Surrogate-model predictions

{"formula": "θ-alumina", "sg": "C2/m", "case": "S hopping between interstitial positions, charge state +2", "xc": "ML-estimated r²SCAN", "migration barrier [eV]": 0.68}
{"formula": "rutile germanium dioxide", "sg": "P42/mnm", "case": "Mn hopping between interstitial positions, charge state +2", "xc": "ML-predicted r²SCAN", "migration barrier [eV]": 0.47}
{"formula": "hexagonal lanthanum oxide", "sg": "P-3m1", "case": "Sc hopping between interstitial positions, charge state +3", "xc": "ML-predicted r²SCAN", "migration barrier [eV]": 1.35}
{"formula": "rhombohedral lithium tantalate", "sg": "R3c", "case": "B hopping between interstitial positions, charge state -1", "xc": "surrogate r²SCAN", "migration barrier [eV]": 1.16}